Ti<sub>5</sub>RhRu<sub>2</sub> (space group P-4m2) was studied in ML-r²SCAN, where its rms Fermi velocity equals 3.17 ×10⁵ m/s.

Within ML-r2SCAN+rVV10 shifted to the HSE06 gap, Ge5H7Pu3OS2 (space group P-1) is found to have a birefringence at 589 nm of 0.49.

CaHfSe3 (space group Pnma) was studied in ML-r2SCANh, where its estimated band gap with spin-orbit coupling equals 1.41 eV.

Within ML-r²SCAN, Hf3Mg5Sc6Ti10 (space group P-3m1) is found to have a permittivity at 633 nm (ε1) of -4.2.